{"compound": "Na in contact with 6H-SiC(0001)", "method": "ML-DFT-r2SCAN", "interfacial energy γ [J m⁻²]": 1.94}
{"compound": "(11-20) ordered BaSe0.25S0.75 surface", "space_group": "R3m", "method": "ML-DFT-r2SCAN", "VBM depth below vacuum [eV]": 4.39}